Task: estimate the ML-r²SCAN result for Ga3 Mn1 Zn12 (No. 123).
Answer: largest sphere-integrated spin magnetisation 3.74 μB

Q: What does ML-r²SCAN give for Ni1 Rh7 Ta7 W31 (No. 12)?
A: The largest sphere-integrated spin magnetisation is 0.52 μB.

Task: estimate the ML-r²SCAN result for Er3 Ga6 Mo2 (No. 59) (remark: 4f moments left out).
Answer: largest sphere-integrated spin magnetisation 0.37 μB

Q: What does ML-r2SCAN+U give for Cd1 Cu1 O2 (No. 65)?
A: The largest sphere-integrated spin magnetisation is 0.60 μB.

Task: estimate the ML-r²SCAN result for Ni1 Ru2 V1 (No. 123).
Answer: largest sphere-integrated spin magnetisation 0.41 μB

Q: What does ML-r2SCAN+rVV10 give for Ga1 Rb2 S4 V1 (No. 70)?
A: The largest sphere-integrated spin magnetisation is 1.28 μB.

Q: What does ML-r²SCAN give for Co2 Rh1 Y5 (No. 140)?
A: The largest sphere-integrated spin magnetisation is 1.24 μB.

Task: estimate the ML-r²SCAN result for Al16 Ce2 Cr8 Nb1 Zn15 (No. 139).
Answer: largest sphere-integrated spin magnetisation 2.84 μB